V3NiC3 [Amm2] by ML-r2SCAN -> predicted band gap 0.0 eV
CaAgP4Pd9 [P2/m] by ML-r2SCAN -> predicted band gap 0.0 eV
MnCu2NiAu3 [I4_1/amd] by ML-r2SCAN -> predicted band gap 0.0 eV
C8H8ClN3O5Ru [P-1] by ML-r2SCAN+rVV10 -> predicted band gap 2.3 eV